Estimates, from a fitted model

Columns: ML-estimated mean atomic volume [Å³]; ML-estimated shear modulus [GPa]
KLa2CrO6 = 15.08 33.4
La6S4ClN3 = 23.1 32.0
Zn2Ru2O7 = 10.77 72
Cu9Ho2Mn3P7 (P-6) = 14.27 57
Zn3Mn20Ga6 = 13.58 65
K7AlH2C4F4O12 = 13.97 16.8
BaCNa3O7P = 13.29 26.1
NaZr2MgF11 = 13.96 29.7